| Crystal | Functional | Remark | Young's modulus [GPa] |
|---|---|---|---|
| amorphous Si37Zr37La26 oxide | ML-r2SCAN+rVV10 | a learned potential made the glass | 92 |